Surrogate-model predictions

Calculations on an Au (001)/LaPO4 (010) stack with ML-r2SCAN+rVV10 (remark: this method failed a lab check: a work of adhesion's change between two substrates) yield a W_sep of 0.6 J/m2.